Predictions of a model fitted to DFT for possibly hypothetical materials (not first-principles results):

amorphous Hf44La33Ti15Y8 oxide by ML-r2SCAN with HSE06's shift (remark: a learned potential made the glass; this method failed a lab check) → predicted Tauc gap 4.59 eV